## Ca2Pt2In (Immm)
ML-r2SCAN results
predicted bandgap energy: 0.00 eV

## AgCuRuO4 (Imma, no. 74)
ML-r2SCAN results
predicted bandgap energy: 0.03 eV